Estimated by a model fitted to DFT

| compound | case | method | remark | +4/+3 ionization level above the VBM [eV] |
|---|---|---|---|---|
| β-Ga2O3 | Re at a site normally held by Ga directly beside H at an interstitial site | estimated HSE06 | shallow levels aren't counted | 1.17 |